Learned estimates of DFT results for possibly hypothetical materials (not first-principles results)

Calculations on Mo2NCu (P-3m1) with ML-r2SCAN meta-GGA yield a predicted energy gap of 0.00 eV.